Estimates, from a fitted model

For each compound: ML-estimated band gap [eV]; ML-estimated volume per atom [Å³]; ML-estimated thermal conductivity k [W/m·K]; ML-estimated melting point [K]
Zr0.99V0.01O2 is 5.17 11.4 7.4 2800
Eu2NiGe2Se6O is 1.58 24 1.0 1200
Ga0.1Hg0.9As0.05Te0.95 is 0.46 32 0.52 770
MgEu2Te3 is 1.83 33 1.2 1500
Cs3ScHg2Se5 is 2.18 33 0.34 1100
CsHo2CuSe4 is 1.63 27 1.1 1500
Na2Te2O7 is 3.43 12.7 3.0 1100
Cs2Cd3P4 is 1.30 27 1.3 1100